A fitted model's guesses for materials that may not exist (not simulated directly):

ML-r²SCAN+rVV10 with HSE06 band edges run on NbIr (101) [P4/mmm] deposited on BaO (100) [Fm3̄m] (remark: this method failed a lab check) finished: n-SBH = 0.08 eV